Estimates from a network trained on simulations for real and hypothetical materials.

| Crystal | Space group | Case | Theory | Remark | Result |
|---|---|---|---|---|---|
| TlAs2O6 | P-31m | interstitial As | ML-HSE06 hybrid DFT | further charges may be stable | (1+/0) level relative to the valence band maximum 2.74 eV |
| Mg(OH)F | R-3m | - | ML-r2SCAN+rVV10 | - | shear modulus 34.5 GPa |
| vanadium aluminum carbide (0001) (P6$_3$/mmc) deposited on cobalt monosilicide (111) (P2$_1$3) | - | - | ML-r2SCAN+rVV10 | this method failed a lab check | separation work 5.20 J m-2 |
| amorphous Si84Y9Ti7 | - | - | ML-r2SCAN meta-GGA | a learned potential made the glass; the modulus is about 15% above a fully relaxed glass's | Young's modulus 100 GPa |
| Al$_8$Bi$_7$O$_{24}$Th | R32, No. 155 | (10-11) facet | ML-r2SCAN meta-GGA | - | surface energy per unit area 1.10 J m-2 |
| Mg0.125Cd0.1875Zn0.6875O/In0.1875Ga0.8125N on GaN(0001) | - | - | ML-HSE06+SOC | this method failed a lab check | VBM of Mg$_{0.125}$Cd$_{0.1875}$Zn$_{0.6875}$O relative to In$_{0.1875}$Ga$_{0.8125}$N -0.13 eV |
| C12H12SbBr3N2 | P-1 | - | ML-r2SCAN+rVV10 | - | CBM effective mass 4.1 m₀ |
| amorphous La$_{0.5}$Ge$_{0.5}$O$_{1.27}$N$_{0.32}$ on top of gallium nitride | - | - | ML-r2SCAN with hybrid band edges | a learned potential made the glass; this method failed a lab check | electron tunneling barrier 1.31 eV |
| AlBN$_2$ | I-42d, No. 122 | neutral aluminum vacancy, Al-rich | ML-r2SCAN meta-GGA | - | formation energy E$_f$ 8.57 eV |
| amorphous Ge-Sb-Te-S (23 at.% Sb, 18 at.% Te and 16 at.% S, balance Ge) | - | - | ML-r2SCAN+rVV10 | a learned potential made the glass | mass density 5.17 g/cm^3 |
| B$_3$HoO$_8$Pb$_2$ | Pn-3m, No. 224 | - | ML-HSE06 hybrid DFT | - | ion-clamped dielectric constant 3.66 |
| BeCl$_2$ | Pa-3, No. 205 | (111) facet | ML-r2SCAN meta-GGA | - | surface energy per unit area 0.09 J m-2 |